formula; symmetry; case; functional; remark; result
hexagonal ScPt2Ge; P6_3/mmc; -; ML-r2SCAN; -; imaginary part of the interband dielectric function at 2 eV 12.1
Na3Mg2Br2Cl5; I4/mmm; -; ML-r2SCAN+U+rVV10; -; c-axis electron effective mass 0.42 m0
TiPt8Al2; C2/m; -; ML-r2SCAN; -; plasma frequency along the direction where it is lowest 2.66 eV
monoclinic C10H11FO8Ag; P2_1; -; ML-r2SCAN+SOC; -; valence-band spin splitting Δv 0.03 meV
monoclinic Ca2Al3In6Fe3; C2/c; -; ML-r2SCAN; -; spin polarization of the density of states at the Fermi level -12 %
orthorhombic Ca7Hf3VS15; Cmmm; temp. 300 K; ML-r2SCAN; -; lattice thermal conductivity 2.63 W/mK
monoclinic Sc3ZnGa3; C2/m; -; ML-r2SCAN; -; smallest eigenvalue of the unscreened plasma frequency tensor 2.14 eV
tetragonal Mg2BeCd3Sn6As12; I-4; -; ML-r2SCAN+SOC; -; valence-band spin splitting Δv 0.10 meV
Ir5Cr; Cmmm; -; ML-r2SCAN; -; ρ0 × λ 7.1 ×10⁻¹⁶ Ω m²
orthorhombic Sc3NbGeSi7; Pmm2; -; ML-r2SCAN; -; imaginary part of the interband dielectric function at 1.25 eV 26.5
tetragonal ordered HgSe0.75S0.25; I-42m; -; ML-r2SCAN+rVV10; -; imaginary part of the interband dielectric function at 1 eV 3.64
orthorhombic LaCo2Ga3; Cmcm; -; ML-r2SCAN; -; lattice vibrational free energy at 298 K -26 meV per atom
orthorhombic CsMgAlF6; Imma; -; ML-DD-r2SCANH with spin-orbit coupling; -; minimum direct energy gap less the fundamental gap with the dielectric-dependent hybrid DD-r²SCANH 0.006 eV
BaMn(BO3)2; R-3; -; ML-HSE06; -; electronic zero-frequency reflectivity R(0) 0.111
amorphous Hf92Al8 oxynitride with 5% N; -; -; ML-r2SCAN+rVV10; a learned potential made the glass; average number of nearest neighbors per cation 6.25
Sr2TeS; I41/amd; -; ML-r2SCAN+rVV10; -; Debye temperature (ΘD) 263 K
orthorhombic Cu2Zr4Ge; Cmmm; -; ML-r2SCAN; -; imaginary part of the interband dielectric function at 5 eV 9.0
La3Zr4Co6Sn3; P4/mmm; -; ML-r2SCAN; -; K 86 GPa
tetragonal BaMg3ZnSn2As10; I-4; -; ML-r2SCAN; -; largest thin-film piezoelectric coefficient e31,f 0.251 C/m²
tetragonal MoFe3Ge8; P4/mmm; -; ML-r2SCAN; -; bulk/shear modulus ratio 1.58
orthorhombic SrPdZnAl5; Imm2; -; ML-r2SCAN; probably metallic, and in good metals electrons carry most of the heat; minimal lattice thermal conductivity (k_min) 0.98 W/mK
orthorhombic YMg4; Imma; -; ML-r2SCAN; probably metallic, and in good metals electrons carry most of the heat; minimal lattice thermal conductivity (k_min) 0.743 W/mK
monoclinic LiMnMoSO7; P2/m; -; ML-r2SCAN+U and HSE06; -; highest polar longitudinal optical phonon frequency 1193 1/cm
monoclinic Li2FeCoSi3O10; C2/c; -; ML-r2SCAN+U; -; m*_DOS,h 7.5 m0
triclinic C5H15B10AtO2; P-1; -; ML-r2SCAN+rVV10 shifted to the HSE06 gap; -; estimated offset of the absorption onset above the band gap 0.074 eV
BaGeN2; P212121; -; ML-PBEsol; -; E-modulus 113 GPa
cubic FRh5S8; F-43m; -; ML-r2SCAN; -; ħω of the lowest plasmon 20.9 eV
SrLaBi2SbAu3; P63/mmc; -; ML-r2SCAN+rVV10; -; 633 nm reflectance 52.7 %
Mn2SiGe; P21/m; -; ML-r2SCAN; -; spontaneous magnetization 0.907 T
Na3Sb(10-10) on top of CsCl(110); -; -; ML-r2SCAN+rVV10; -; shortest distance across the interface 2.74 Å
orthorhombic CoPtGa2O6; Pcca; -; ML-r2SCAN+U+rVV10; -; stiffness coefficient c13 134 GPa
monoclinic Si5S8; C2/m; -; ML-r2SCAN; -; stiffness coefficient c66 15.3 GPa